ML estimates for real and hypothetical materials (not calculations)

With ML-r2SCAN, we obtain for a (221)-oriented surface of RuGa₄BeIr₆ [C2/m] a surface energy γ of 2.0 J m-2.
Calculations on IrCoMg₂As₂ [Ibam] with ML-r2SCAN yield a Drude plasma energy ħΩ_p of 2.0 eV.
With ML-r2SCAN, we obtain for Rh₈Cu₁₂V₉Ti₃ [P4mm] a Drude plasma energy ħΩ_p of 2.3 eV.
Calculations on AgV on an a-ZrO₂ substrate, with 2 O/nm² at the interface with ML-r2SCAN (remark: a learned potential made the glass; this method failed a lab check) yield an effective work function of 4.0 eV.
Calculations on InSc₃P [P4₂/mmc] with ML-r2SCAN yield a shear modulus of 53 GPa.
With ML-r2SCAN+rVV10, we obtain for Zr₂Hf₄BeCl₁₂ [P1] (remark: without LO-TO splitting) a highest Γ-point phonon frequency of 596 cm⁻¹.
Calculations on Be₆GeO₈ [P4̄2m] with ML-r2SCAN, quasi-harmonic to first order yield a direction-averaged linear expansion coefficient αL(300 K) computed with the r2SCAN functional of 5 ppm/K.
Calculations on O diffusion via vacancies in post-aragonite BaCO₃ (ion charge: -2, path: the easiest) with ML-HSE06 on a learned potential's paths yield an activation energy for migration of 0.4 eV.